Machine-learning estimates, not calculations

BeO(10-10) (P63mc) deposited on Cs2HgO2(001) (I4/mmm) by surrogate r²SCAN+rVV10 -> interface separation energy 0.42 J/m2
film of Sn(100) on PbO(001) by surrogate r²SCAN+rVV10 (remark: this method failed a lab check: a work of adhesion's change between two substrates) -> work of interfacial separation per unit area 0.39 J/m2
La(001) on Si-ended RuSi(111) (caesium chloride structure) by surrogate r²SCAN+rVV10 (remark: this method has passed no lab check, and failed one on pairs that react) -> work of interfacial separation per unit area 3.47 J/m2
YNi2(110) (Fd-3m) deposited on MgTe(11-20) (P63mc) by surrogate r²SCAN+rVV10 (remark: this method failed a lab check: work of separation) -> interface separation energy 1.45 J/m2
Pt(100) (Fm-3m) deposited on CeO2(110) (Fm-3m) by surrogate r²SCAN+rVV10 (remark: this method failed a lab check: work of separation) -> interface separation energy 1.72 J/m2
VRh3(110) (Pm-3m) deposited on Fe(110) (Im-3m) by surrogate r²SCAN+rVV10 -> interface separation energy 4.76 J/m2
Ca(111) (Fm-3m) deposited on YGe(010) (Cmcm) by surrogate r²SCAN+rVV10 -> interface separation energy 1.56 J/m2
Nb6C5(021) (C2/m) deposited on Ag(110) (Fm-3m) by surrogate r²SCAN+rVV10 -> interface separation energy 2.26 J/m2